trigonal Ba3 Ga3 Nb1 O14 Pb2 (space group P321), at T = 300 K | ML-r2SCAN | frequency below which phonons contribute 50% of κ_L: 37.4 cm⁻¹
Ba2ZnSbP (space group P21/m), at 300 K | ML-r2SCAN+rVV10 | frequency below which phonons contribute 50% of κ_L: 35.4 cm⁻¹
monoclinic Cu1 Na2 O2 (space group C2/m), at T = 300 K | ML-r2SCAN+U | frequency below which phonons contribute 50% of κ_L: 80.0 cm⁻¹
BiSnTaO6 (space group P-31c), at 300 K | ML-r2SCAN | frequency below which phonons contribute 50% of κ_L: 64.6 cm⁻¹
triclinic Ag3 Ga3 Ge1 Sn2 Te12 (space group P-1), at T = 300 K | ML-r2SCAN+rVV10 | frequency below which phonons contribute 50% of κ_L: 17.1 cm⁻¹
trigonal Ba1 Mg2 P2 (space group P-3m1), at T = 300 K | ML-r2SCAN+rVV10 | frequency below which phonons contribute 50% of κ_L: 56.9 cm⁻¹
monoclinic In1 S9 Sc2 Tl3 (space group C2/c), at T = 300 K | ML-r2SCAN | frequency below which phonons contribute 50% of κ_L: 27.8 cm⁻¹
orthorhombic Ac1 Ag1 Ba1 Te3 (space group Pnma), at T = 300 K | ML-r2SCAN | frequency below which phonons contribute 50% of κ_L: 27.2 cm⁻¹
trigonal Be1 Cd1 O2 (space group P3m1), at T = 300 K | ML-r2SCAN+rVV10 | frequency below which phonons contribute 50% of κ_L: 86.2 cm⁻¹
CdTm2O4 (space group Pnma), at 300 K | ML-r2SCAN | frequency below which phonons contribute 50% of κ_L: 50.5 cm⁻¹
monoclinic Hf1 La2 O5 (space group C2/c), at T = 300 K | ML-r2SCAN | frequency below which phonons contribute 50% of κ_L: 51.2 cm⁻¹
orthorhombic O16 Pd1 Si7 (space group Pmm2), at T = 300 K | ML-r2SCAN | frequency below which phonons contribute 50% of κ_L: 113 cm⁻¹